compound  symmetry  case  functional  remark  result
tetragonal Mo2Ru5GaSi2  P4/mbm  -  ML-DFT-r2SCAN  -  ρ0 × λ 18.6 ×10⁻¹⁶ Ω m²
triclinic Ge4RhC2  P1  -  ML-DFT-r2SCAN  -  ρλ product along the best axis 27.3 ×10⁻¹⁶ Ω m²
trigonal La2IrGa3  P3m1  -  ML-DFT-r2SCAN  -  abs. cross section per particle volume (small sphere in water, 400–700 nm) 16.2 μm²/μm³
triclinic C12H10Cl2HgP2O4  P-1  -  ML-r2SCAN+rVV10 shifted to the HSE06 gap  -  photon energy hν at the 1 per micron onset of direct absorption 4.26 eV
rhombohedral Zr3NbV8  R3m  -  ML-DFT-r2SCAN  -  abs((N_↑ − N_↓)/(N_↑ + N_↓)) at EF 30.3 %
orthorhombic HfSc6In  Amm2  -  ML-DFT-r2SCAN  -  density of states at the Fermi level 0.90 per eV per atom
cubic Cs2LiIr(CN)6  Fm-3m  -  ML-r2SCAN shifted to the HSE06 gap  -  long-wavelength index of refraction 1.66
tetragonal CdZnTe2  I-42d  Al-for-Zn substitution  ML-DFT-HSE06  further charges may be stable  (+/0) donor level below the conduction band 0.00 eV
La3Au2Pd  P4/mmm  -  ML-DFT-r2SCAN  -  ρλ product along the best axis 11.1 ×10⁻¹⁶ Ω m²
BaAuIn2Ga  I4mm  -  ML-DFT-r2SCAN  -  ε2 at 3 eV excluding the intraband (Drude) term 13.2
hexagonal La6Co3MoN10  P63/m  -  ML-DFT-r2SCAN  -  cohesive energy 5.65 eV atom⁻¹
orthorhombic LaAuSnS3  Pnma  -  ML-r2SCAN with spin–orbit coupling  -  r²SCAN energy gap with spin-orbit interaction 0.72 eV
monoclinic Sc6Ni2O3Sn  C2/m  -  ML-DFT-r2SCAN  -  unscreened plasma energy of the conduction electrons 2.39 eV
NaLiZrCl6  P312  -  ML-r2SCAN+U+rVV10 shifted to the HSE06 gap  -  optical absorption coefficient for vertical transitions at a wavelength of 589 nm 0.0 per μm
trigonal Pb3Ga3Ge2SbO14  P321  -  ML-DFT-r2SCAN  -  valence-band hole effective mass within the ab plane 2.88 m_e
triclinic Bi2O(SeO4)2  P-1  -  ML-r2SCAN shifted to the HSE06 gap  -  optical absorption coefficient for vertical transitions at a wavelength of 589 nm 0.0 per μm
GeBi2Te4  Pbam  (100) surface, from the bulk band edges  ML-DFT-HSE06  -  electron affinity (EA) 4.24 eV
hexagonal NiCdOS  P63mc  -  ML-DFT-r2SCAN  -  energy offset between the first and second valence bands 0.002 eV
monoclinic Sr3NbV2O9  C2  at T = 300 K  ML-r2SCAN+U  -  median lifetime of the phonons responsible for heat conduction 4.13 ps
ScPSe  P213  -  ML-r2SCAN shifted to the HSE06 gap  -  photon energy hν at the 10 per micron onset of direct absorption 2.13 eV
tetragonal Ba2ZrO4 (001) with a rhombohedral MoS2 (0001) overlayer  -  -  ML-r2SCAN+rVV10  -  dipole potential step across the interface 0.88 eV
tetragonal Pd6Ag2Mo  P-42m  -  ML-DFT-r2SCAN  -  reflectance (λ = 633 nm) 67.1 %
Ge2SeO  Pmn21  at 300 K  ML-r2SCAN+rVV10  -  volumetric specific heat at constant volume 1.85 MJ/(m³ K)
Zn2In3Pd16Au2  P6/mmm  -  ML-DFT-r2SCAN  -  density of states at the Fermi level 0.609 per eV per atom
BaBi3Fe3TiO12  P1  -  ML-r2SCAN shifted to the HSE06 gap  -  constringence 17.8
tetragonal Be4S3Se  P-4m2  -  ML-DFT-r2SCAN  -  vibrational Helmholtz free energy at 100 K 70.5 meV atom⁻¹
CaIrRh2  Cmcm  -  ML-DFT-r2SCAN  -  density of states at the Fermi level with spin-orbit coupling 0.89 per eV per atom
monoclinic VGd2O4  C2/c  -  ML-r2SCAN+U  -  VB1–VB2 splitting in the spin channel of the VBM 0.006 eV
monoclinic V2O5 (001) grown on cubic SrTe (100)  -  -  ML-r2SCAN+rVV10 with HSE06 band edges  -  band offset CBM(V2O5) − CBM(SrTe) -1.86 eV
tetragonal scandium dioxide  I4/m  -  ML-r2SCAN+U and HSE06  -  total IR intensity 2694 km/mol
monoclinic Sr2BiAuO6  C2/m  -  ML-DFT-r2SCAN  -  estimated V(dE_g/dV) -3.15 eV
triclinic CaLa3W3  P-1  -  ML-DFT-r2SCAN  -  cohesive energy 5.27 eV atom⁻¹